NO5Ta2Y (space group Pnma, no. 62), N_i defect, in the growth that favours it most
functional: ML-r2SCAN with HSE06 band edges
remark: further charges may be stable
formation energy with the Fermi level at midgap: 4.28 eV

Cd2Cl12K3LaNa2 (space group P-1, no. 2)
functional: ML-r2SCAN and r2SCAN+rVV10
high-frequency dielectric constant ε_∞: 2.71

GeSb4Te7 (space group P-3m1, no. 164), V_Te^0 defect, Te-rich
functional: ML-r2SCAN+rVV10
defect formation energy: 1.48 eV

Ca2HfO4 (space group Pbam), N on O's site, in the growth that favours it most
functional: ML-r2SCAN with HSE06 band edges
remark: further charges may be stable
formation energy with the Fermi level at midgap: 1.32 eV